Predictions of a model fitted to DFT for materials that may not exist

Crystal & Functional & Interfacial energy [J m⁻²] \\
\hline
Ta₂AlC/SiGe (110) & ML-r2SCAN & 0.6 \\
diiron phosphide/SiGe (001) & ML-r2SCAN & 2.1 \\
nickel monoaluminide/zinc telluride (110) & ML-r2SCAN & 1.4 \\
molybdenum phosphide/aluminum arsenide (001) & ML-r2SCAN & 1.5 \\
Mo₈P₅/germanium (111) & ML-r2SCAN & 1.1 \\
Sc₃Si₅/InAlAs₂ (001) & ML-r2SCAN & 0.2 \\
MgRh/silicon (111) & ML-r2SCAN & -0.9 \\
TaPd₂/gallium arsenide (001) & ML-r2SCAN & 0.8 \\
Nb₂AlC/zinc sulfide (110) & ML-r2SCAN & 0.1 \\
MgAg/c-BN (001) & ML-r2SCAN & 3.8 \\
Y₃Si₅/α-Ga₂O₃ (0001) & ML-r2SCAN & -4.1 \\
lanthanum monosilicide/4H-SiC (0001̄) & ML-r2SCAN & 1.8 \\